Approximate values: calculated results with some random noise added.

Within approximate DFT-r2SCAN, the unrelaxed W_sep for a CdCo gate electrode on a-SiO2 (remark: a learned potential made the glass) comes to 0.15 J/m^2.
In the approximate DFT-HSE06 description of the In0.5Al0.5P/In0.5Ga0.5P(001) heterostructure with an interfacial P atom replaced by Bi (2D concentration of 1.55×10¹⁴ atoms per cm²), the relative energy (P site in bulk-like In0.5Ga0.5P vs. main interface site) is about -0.07 eV.
Within approximate r²SCAN (VASP, relaxed), the segregation energy relative to the bulk for B for Si in plane 2 (site 4, with 2 Ti and 3 Si as neighbours) at a contact of amorphous Ti0.50(Si,Ge)0.50 on Si0.5Ge0.5, sample 13 comes to 0.26 eV.
If approximate r²SCAN (VASP, on a learned potential's structure, coarse mesh) is used for a Σ17(530) grain boundary in Cu with O in hole 1, the resulting E_seg per defect is -1.67 eV.
If you need the unrelaxed W_sep for a crystalline Mo3NbC4 gate electrode on a-HfO2, with 2 O/nm² at the interface (remark: a learned potential made the glass), approximate DFT-r2SCAN gives about 2.3 J/m^2.
Method: approximate DFT-HSE06; property: E_bind (> 0 is attractive) for W_In[3+] + Zn_Ga[-] → (W_In-Zn_Ga)[2+]; structure: a W–Zn defect pair (W_In–Zn_Ga) in InGaZnO4 (P2/m, monoclinic, modeled as an ordered alloy) (remark: W_In(+3) may not be converged); value: about 0.72 eV.
Property: valence band offset ΔEv (positive if lower in InPO4); system: P-3m1 MgBr2(0001) on Cmcm InPO4(010); approximate r²SCAN+rVV10 with HSE06 band edges value: 1.90 eV.
For the 3D migration barrier of interstitial Li diffusion in tetragonal ZrO2 (P42/nmc, tetragonal, q=+1) (remark: The r2SCAN search in the smaller supercell gave a path whose top lies 1.9 eV above this path's highest saddle in that same cell; r2SCAN's barrier changed by +1.64 eV from the smaller supercell to the larger, so it may not be converged in the cell's size; With this defect the whole of the smaller supercell can distort from the tetragonal structure, and fall in r2SCAN by 0.6 eV), approximate DFT-r2SCAN yields 2.28 eV.
[approximate DFT-HSE06] The E_bind (> 0 is attractive) for Fermi level in the middle of the gap for a P–vacancy defect pair (P_Si–V_C) in zinc blende SiC is about -0.6 eV.
We consider interstitial P diffusion in hexagonal BN (P63/mmc, hexagonal, q=-1), for which the approximate DFT-r2SCAN migration energy barrier Em parallel to the (0 0 1) plane is 0.80 eV.
Property: (2+/0) defect level below the bottom of the conduction band; system: a Ca–W defect pair (Ca_Hf–W_Hf) in baddeleyite-type HfO2 (remark: the host may rearrange around Ca_Hf–W_Hf(+2)); approximate DFT-HSE06 value: about 4.4 eV.
